We used a machine-learned model to estimate what the named method would give for every value below; these are not calculations or measurements. Some random noise has been added.

What does estimated hybrid DFT (HSE06) give for the binding energy (positive if they attract) (between neutral defects) of a complex of a substitutional Br dopant and a substitutional Pt dopant in Si? 1.9 eV.
The table lists the estimated hybrid DFT (HSE06) stepwise interstitial binding energy for interstitial Cr bound to the dopant-decorated vacancy Zn2V in diamond cubic Si (remark: all defects neutral) as about 2.37 eV.
This section concerns the La$_{Ge}$-Mn$_{i}$ associate in zinc-blende SiGe (F-43m, no. 216, an ordered alloy), whose association energy (isolated defects minus complex) for neutral defects in estimated hybrid DFT (HSE06) is 2.28 eV.
The trapping energy (energy released when the neutral cluster binds one more neutral interstitial) obtained with estimated hybrid DFT (HSE06) for an extra Co atom between lattice sites attached to the Bi4V complex in germanium is about 0.5 eV.
Estimated total vacancy-dopant binding energy for the dopant-decorated vacancy Ga2V in diamond cubic Si (remark: all defects neutral) (estimated hybrid DFT (HSE06)): about 2.7 eV.
System: a pair made of an iron interstitial defect and a vanadium-on-silicon substitution in zincblende SiGe (an ordered alloy); functional: estimated hybrid DFT (HSE06); binding energy of the complex for neutral defects (positive = bound): 1.7 eV.
The estimated hybrid DFT (HSE06) result for the association energy (energy released on pairing) for neutral defects of the gold-nickel pair (Au_Ge–Ni_Ge) in zinc-blende SiGe (ordered alloy) is 0.0 eV.
Our estimated hybrid DFT (HSE06) estimate of the association energy for neutral pair from neutral constituents (> 0 is attractive) for In incorporated on the Ge sublattice next to a vanadium interstitial defect in zinc-blende SiGe (atomically ordered alloy) is 1.7 eV.
Note that the estimated hybrid DFT (HSE06) overall binding energy for a vacant site bordered by two Mg and two As in substitutional positions in Si-I (remark: all defects neutral) is 7.3 eV.
Density functional theory with estimated hybrid DFT (HSE06) puts the pair binding energy (positive if bound) for neutral pair from neutral constituents for the complex formed by Ta at a substitutional site and Mn at a substitutional site in diamond-cubic Ge (Fd-3m, cubic) at 2.4 eV.
The estimated hybrid DFT (HSE06) pair binding energy (isolated defects minus complex) for neutral defects for Na on Ge's site next to interstitial Co in zinc-blende SiGe (F-43m, an ordered alloy) is 2.6 eV.
Note that the estimated hybrid DFT (HSE06) incremental interstitial binding energy for the complex formed when one vanadium atom in an interstitial position joins a monovacancy with two Se substituted in its first shell in Ge (remark: all defects neutral) is 2.3 eV.
